Calculated results with some random noise added

approximate hybrid DFT (HSE06) predicts that F on O's site next to Sr on Hf's site in monoclinic HfO2 (P21/c) (remark: the host may rearrange around F_O–Sr_Hf(+1)) has a charge-state transition level (1+/1-) referenced to the VBM of 0.55 eV.

approximate hybrid DFT (HSE06) gives the H_{i}-Hf_{Al} associate in theta-Al2O3 (C2/m, no. 12) a charge-state transition level (2+/0) referenced to the VBM of 3.58 eV.